# Estimates from a network trained on simulations for materials that may not exist (not calculations)

* film of Pd(001) on MgO(110) (rock salt structure): ML-r2SCAN+rVV10 with HSE06 band edges n-type Schottky barrier height 3.6 eV
* Os(0001) on PbF2(110) (fluorite structure): ML-r2SCAN+rVV10 with HSE06 band edges n-type Schottky barrier height 2.5 eV
* film of Ni(001) on AlN(11−20) (wurtzite structure): ML-r2SCAN+rVV10 with HSE06 band edges n-type Schottky barrier height 3.1 eV
* Cu(111) on Al2SiO5(001) (andalusite structure): ML-r2SCAN+rVV10 with HSE06 band edges n-type Schottky barrier height 3.7 eV
* Pb(111) on BeAl2O4(100) (olivine structure): ML-r2SCAN+rVV10 with HSE06 band edges n-type Schottky barrier height 4.9 eV
* Ir(111) on Mg-ended KMgF3(001) (cubic perovskite structure): ML-r2SCAN+rVV10 with HSE06 band edges n-type Schottky barrier height 5.4 eV
* film of NiAl(110) on TiO2(110) (brookite structure): ML-r2SCAN+rVV10 with HSE06 band edges n-type Schottky barrier height 0.3 eV
* film of Pb(001) on HfSiO4(100) (zircon structure): ML-r2SCAN+rVV10 with HSE06 band edges n-type Schottky barrier height 2.3 eV